Source of all values: a machine-learned model estimating the named method's output, not calculations or measurements. Some random noise has been added.

In this work, the relaxed work of separation (impurity left on the energetically preferred surface) for the Sn(100)/β-gallia-type Al2O3(100) interface with F at 9.2 atoms per nm² (remark: not checked against measurements) at the ML-r2SCAN level is about 0.32 J/m².
ML-r2SCAN+rVV10 | the Au(001)-on-rutile-type GeO2(100) interface carrying Al impurities at 7.9e14 cm⁻² (remark: this method failed a lab check: a work of adhesion's change between two substrates) | interfacial work of separation (both surfaces relaxed, impurity retained by the one that binds it more strongly) | 2.1 J/m2
The value we adopt for the ML-r2SCAN relaxed separation energy per unit area of Fe(110) on Pt-ended delafossite-type PtCoO2(0001) with 1/2 ML of H where the two meet (remark: not checked against measurements) is about 3.42 J/m².
Our ML-r2SCAN estimate of the work of adhesion (energy per area to part the interface into relaxed surfaces, leaving the impurity where the energy is lower) for Sn(100) in contact with CaF2(111) (fluorite structure) across an interface containing S impurities at 3.5e14 cm⁻² (remark: not checked against measurements) is 0.1 J/m².
For the relaxed work of separation (impurity left on the energetically preferred surface) for the Bi(0001)/anti-rutile-type Ti2N(101) interface after the addition of 9.7 B atoms per square nanometre (remark: not checked against measurements), the ML-r2SCAN value is about 0.82 J/m2.
What does ML-r2SCAN give for the work of separation after relaxation of In(101) deposited over 9.4 atoms of Mn per square nanometre on B-ended TaB2(0001) (aluminium diboride structure) (remark: not checked against measurements)? 2.4 J/m².
For the work of separation of Al(111) deposited over Cl at 6.7 atoms per nm² on tetragonal zirconia-type HfO2(101) (remark: not checked against measurements), ML-r2SCAN yields 0.9 J/m2.
We report the ML-r2SCAN+rVV10 interfacial work of separation (both surfaces relaxed, impurity retained by the one that binds it more strongly) for Ag(111)/rhombohedral perovskite-type LaAlO3(10-14) with an amount of O equivalent to 0.91 ML between film and substrate (remark: this method failed a lab check: a work of adhesion's change between two substrates) as about 1.3 J/m².
The ML-r2SCAN prediction for the relaxed separation work of ZnAl2O4(001) (spinel structure) coated with Ni(111), with O at a coverage of 0.93 ML at the boundary (remark: not checked against measurements) is 0.8 J/m².
The table lists the ML-r2SCAN+rVV10 interfacial work of separation for the interface between Ni(111) and zircon-type HfSiO4(100) containing 6.4 Cr atoms per square nanometre (remark: this method failed a lab check: a work of adhesion's change between two substrates) as 1.2 J/m².
We report the ML-r2SCAN+rVV10 relaxed separation energy per unit area for Ag(111) on Al2O3(0001) (corundum structure) with 3.7 N atoms per square nanometre trapped beneath the film (remark: this method failed a lab check: a work of adhesion's change between two substrates) as 0.4 J/m².
